Neural-network predictions for known or invented materials (not simulated directly):

ML-r2SCAN meta-GGA predicts that AlRhSc (space group Pnma, no. 62) has a Debye characteristic temperature of 318 K.
ML-r2SCAN meta-GGA predicts that CCa₆Ni₂O (space group Fm3̄m, no. 225) has a Debye characteristic temperature of 380 K.
ML-r2SCAN meta-GGA gives AlIr₂NbO (space group I4̄m2, no. 119) a Debye characteristic temperature of 361 K.
ML-r2SCAN meta-GGA predicts that NNi₂U₂ (space group Cmmm, no. 65) has a Debye characteristic temperature of 266 K.
ML-r2SCAN meta-GGA gives HoO₉Ru₂Sr₃ (space group P6₃/mmc, no. 194) a Debye characteristic temperature of 413 K.
ML-r2SCAN meta-GGA predicts that AlCaPd₂ (space group P4̄m2, no. 115) has a Debye characteristic temperature of 266 K.
ML-r2SCAN meta-GGA predicts that BaNiTi (space group P6̄m2, no. 187) has a Debye characteristic temperature of 185 K.
ML-r2SCAN+rVV10 gives I₇Na₃Te (space group P6₃mc, no. 186) a Debye characteristic temperature of 114 K.
ML-r2SCAN meta-GGA predicts that Ru₆ScZr₅ (space group Cmmm, no. 65) has a Debye characteristic temperature of 409 K.
ML-r2SCAN meta-GGA predicts that AlCa₂Mg (space group Amm2, no. 38) has a Debye characteristic temperature of 339 K.
ML-r2SCAN meta-GGA gives C₄FeMn₂PdZr₂ (space group Fmm2, no. 42) a Debye characteristic temperature of 548 K.
ML-r2SCAN meta-GGA predicts that CoF₆Se (space group P1̄, no. 2) has a Debye characteristic temperature of 300 K.
ML-r2SCAN meta-GGA gives ThRh3Sn2 (space group P6/mmm) a Debye characteristic temperature of 325 K.
ML-r2SCAN meta-GGA predicts that CaPtFe2Si (space group R3m) has a Debye characteristic temperature of 308 K.
ML-r2SCAN meta-GGA gives Cd₄HfOP₂ (space group P6̄2m, no. 189) a Debye characteristic temperature of 227 K.
ML-r2SCAN meta-GGA gives Ag₂BaO₂ (space group I4₁/amd, no. 141) a Debye characteristic temperature of 213 K.
ML-r2SCAN meta-GGA gives Au₄GaLa₂Ni₃ (space group P4̄m2, no. 115) a Debye characteristic temperature of 175 K.
ML-r2SCAN+rVV10 gives Cd(Sb4H3N2Cl)2(SeSbN)2 (space group P-1) a Debye characteristic temperature of 184 K.
ML-r2SCAN meta-GGA gives Al₄N₈SmY₃ (space group Pmc2₁, no. 26) a Debye characteristic temperature of 604 K.
ML-r2SCAN meta-GGA gives Y4GeAsS2 (space group P2) a Debye characteristic temperature of 385 K.
ML-r2SCAN meta-GGA predicts that Ba₂NaO₆Os (space group P2₁/c, no. 14) has a Debye characteristic temperature of 329 K.
ML-r2SCAN meta-GGA predicts that BaGd₆O₁₁Rb₂ (space group P1̄, no. 2) has a Debye characteristic temperature of 314 K.
ML-r2SCAN meta-GGA predicts that CdIr₄Se₅ (space group I4/m, no. 87) has a Debye characteristic temperature of 266 K.
ML-r2SCAN meta-GGA predicts that Ir₃Si₅Sm₂ (space group Ibam, no. 72) has a Debye characteristic temperature of 368 K.